Note: every value here is a machine-learned estimate of the named method's result; none was calculated or measured. Some random noise has been added.

Q: What is the surrogate HSE complex binding energy for neutral pair from neutral constituents (positive = bound) for the Re-Ta pair (Re_{Al}–Ta_{i}) in zinc-blende aluminum arsenide (F-43m)? A: 1.89 eV.
The surrogate HSE pair binding energy for neutral pair from neutral constituents (positive if bound) for the Li-W pair (Li_i–W_i) in sinoite (Si2N2O) is 0.9 eV.
The entry for a Bi atom occupying a Sr lattice site next to N in an interstitial position in tetragonal STO records the surrogate HSE pair binding energy (energy cost of separating the pair) for neutral defects as about 3.2 eV.
With the surrogate HSE functional, the complex binding energy (neutral pair from neutral constituents, energy cost of separating the pair) for a Br-for-O substitution neighboring a P-for-Sn substitution in rutile tin dioxide works out to 1.6 eV.
For the Au_i–B_i center in hafnon (HfSiO4), we find the surrogate HSE binding energy E_b (positive if bound) for neutral pair from neutral constituents to be 3.43 eV.
Property: association energy (isolated defects minus complex) for neutral defects; system: a substitutional lanthanum impurity at the boron site next to a substitutional gallium impurity at the boron site (La_B–Ga_B) in zinc-blende BAs; surrogate HSE value: 0.54 eV.
Here the binding energy (positive if they attract) (between neutral defects) for Ge on Si's site next to interstitial Au in Si2N2O (Cmc21) is given by surrogate HSE as about 0.6 eV.
Q: What is the surrogate HSE binding energy (positive if they attract) (between neutral defects) for the (Ta_{i} + Ti_{W}) complex in 2H-tungsten diselenide (P63/mmc, hexagonal)? A: about 1.5 eV.
Turning to the P_Si-Ptᵢ associate in quartz (SiO₂) (P3₂21, No. 154), the surrogate HSE binding energy (positive if they attract) (between neutral defects) amounts to about 2.30 eV.
The surrogate HSE number for the pair binding energy for neutral pair from neutral constituents (> 0 is attractive) of interstitial Pt next to interstitial Zr in 2H-MoS2 (P63/mmc) is about 0.4 eV.
If you need the binding energy (energy released when two neutral defects form a neutral pair) for Cu occupying one Te site as a nearest neighbour of an adsorbed Ru atom in ML MoTe2, surrogate HSE gives 1.33 eV.
We consider a ruthenium–sulfur defect pair (Ru_i–S_As) in zinc blende gallium monoarsenide, for which the surrogate HSE binding energy of the complex for neutral defects (isolated defects minus complex) is 0.6 eV.
What does surrogate HSE give for the binding energy (positive if they attract) (between neutral defects) of a Va_{Si}-As_{Zr} pair in ZrSiO4 (I4_1/amd)? about 5.3 eV.
Q: What is the surrogate HSE binding energy of the complex for neutral pair from neutral constituents (energy released on pairing) for the vacancy–Be complex (Va_In–Be_In) in cubic In2O3? A: about 1.4 eV.
